Machine-learning estimates, not calculations

{"formula": "rhombohedral lanthanum aluminate", "case": "complex formed by Y substituting for Al and Zn substituting for La", "xc": "ML-HSE06 hybrid DFT", "binding energy of the complex for Y_Al⁰ + Zn_La⁻¹ → (Y_Al-Zn_La)⁻¹ (positive if bound) [eV]": 0.56}
{"formula": "4H-silicon carbide", "case": "complex formed by C on the Si site and Te substituting for Si", "xc": "ML-predicted HSE06 hybrid DFT", "binding energy of the complex for C_Si⁰ + Te_Si⁰ → (C_Si-Te_Si)⁰ (positive if bound) [eV]": 0.68}
{"formula": "quartz-type germanium dioxide", "case": "complex formed by Al substituting for Ge and C substituting for Ge", "xc": "ML-predicted HSE06 hybrid DFT", "binding energy of the complex for Al_Ge⁻¹ + C_Ge⁰ → (Al_Ge-C_Ge)⁻¹ (positive if bound) [eV]": 0.21}
{"formula": "polar orthorhombic hafnium oxide", "sg": "Pca21, no. 29", "case": "complex formed by Hf on the O site and K substituting for Hf", "xc": "ML-predicted HSE06 hybrid DFT", "remark": "shallow levels aren't counted", "(-2/-3) charge transition level above the VBM [eV]": 4.47}
{"formula": "diamond-cubic silicon", "sg": "Fd-3m, no. 227", "case": "Zr diffusing interstitially, +1 charge state", "xc": "ML-r2SCAN meta-GGA", "migration barrier [eV]": 2.3}
{"formula": "periclase (magnesium oxide)", "case": "complex formed by Br substituting for O and Na substituting for Mg", "xc": "ML-HSE06 hybrid DFT", "binding energy of the complex for Br_O⁺² + Na_Mg⁰ → (Br_O-Na_Mg)⁺² (positive if bound) [eV]": 1.16}
{"formula": "rutile (titanium dioxide)", "case": "complex formed by C substituting for O and Hf substituting for Ti", "xc": "ML-estimated HSE06 hybrid DFT", "binding energy of the complex for Fermi level in the middle of the gap (positive if bound) [eV]": 0.09}
{"formula": "α-alumina", "sg": "R-3c, no. 167", "case": "complex formed by La substituting for Al and Ni substituting for Al", "xc": "ML-predicted HSE06 hybrid DFT", "remark": "shallow levels aren't counted", "(+2/+1) charge transition level above the VBM [eV]": 0.58}
{"formula": "cuprite cuprous oxide", "sg": "Pn-3m, no. 224", "case": "Fe diffusing interstitially, neutral", "xc": "ML-predicted r2SCAN meta-GGA", "migration barrier [eV]": 0.55}
{"formula": "A-type lanthanum oxide", "case": "complex formed by La on the O site and an O interstitial", "xc": "ML-HSE06 hybrid DFT", "binding energy of the complex for La_O⁺¹ + O_i⁻² → (La_O-O_i)⁻¹ (positive if bound) [eV]": 1.72}
{"formula": "monoclinic zirconia", "case": "complex formed by Ge substituting for Zr and Be in an interstitial position", "xc": "ML-HSE06 hybrid DFT", "remark": "shallow levels aren't counted", "(0/-2) charge transition level above the VBM [eV]": 4.82}
{"formula": "zinc-blende ZnSe", "case": "complex formed by Ta substituting for Zn and Cu in an interstitial position", "xc": "ML-HSE06 hybrid DFT", "remark": "shallow levels aren't counted", "(+2/+1) charge transition level below the CBM [eV]": 0.7}
{"formula": "wurtzite zinc oxide", "sg": "P63mc, no. 186", "case": "complex formed by As substituting for Zn and a Zn vacancy", "xc": "ML-HSE06 hybrid DFT", "binding energy of the complex for neutral pair from neutral constituents (positive if bound) [eV]": 4.37}
{"formula": "2H-MoS2", "sg": "P63/mmc", "case": "F on S's site next to interstitial Na", "xc": "ML-predicted HSE06 hybrid DFT", "remark": "shallow levels aren't counted", "(+2/+1) charge transition level above the VBM [eV]": 0.12}
{"formula": "rutile tin dioxide", "case": "complex formed by a Sn vacancy and Ni in an interstitial position", "xc": "estimated HSE06 hybrid DFT", "binding energy of the complex for neutral pair from neutral constituents (positive if bound) [eV]": 4.92}
{"formula": "ordered Hf0.5Zr0.5O2", "sg": "Pc, no. 7", "case": "complex formed by Mg substituting for Hf and Re substituting for Hf, an ordered alloy", "xc": "ML-HSE06 hybrid DFT", "remark": "shallow levels aren't counted", "(+1/0) charge transition level above the VBM [eV]": 2.73}
{"formula": "wurtzite AlN", "sg": "P63mc", "case": "Ni on Al's site next to a vacancy of Al", "xc": "ML-estimated HSE06 hybrid DFT", "binding energy of the complex for Ni_Al⁰ + V_Al⁰ → (Ni_Al-V_Al)⁰ (positive if bound) [eV]": 0.66}
{"formula": "zinc-blende gallium arsenide", "case": "complex formed by C substituting for As and F in an interstitial position", "xc": "ML-estimated HSE06 hybrid DFT", "binding energy of the complex for Fermi level in the middle of the gap (positive if bound) [eV]": -0.1}
{"formula": "zinc-blende gallium phosphide", "sg": "F-43m, no. 216", "case": "Ga-vacancy-assisted migration of Ga-site Hf, -2 charge state", "xc": "ML-estimated HSE06 hybrid DFT", "migration barrier [eV]": 2.26}
{"formula": "ceria (CeO2)", "sg": "Fm-3m", "case": "Zn on Ce's site next to interstitial Ni", "xc": "surrogate HSE06 hybrid DFT", "remark": "shallow levels aren't counted", "(+4/+3) charge transition level above the VBM [eV]": 0.55}
{"formula": "zircon-type ZrSiO4", "sg": "I41/amd, no. 141", "case": "As diffusing interstitially, +5 charge state", "xc": "ML-r2SCAN meta-GGA", "migration barrier [eV]": 1.6}
{"formula": "monoclinic gallium oxide", "case": "complex formed by F substituting for O and Mn in an interstitial position", "xc": "ML-estimated HSE06 hybrid DFT", "remark": "shallow levels aren't counted", "(+4/+3) charge transition level below the CBM [eV]": 3.18}
{"formula": "bixbyite scandium oxide", "sg": "Ia-3, no. 206", "case": "Sc-vacancy-assisted migration of Sc-site Hf, -2 charge state", "xc": "surrogate r2SCAN meta-GGA", "migration barrier [eV]": 3.14}
{"formula": "garnet YAG", "sg": "Ia-3d, no. 230", "case": "Ga diffusing interstitially, -1 charge state", "xc": "surrogate HSE06 hybrid DFT", "migration barrier [eV]": 0.73}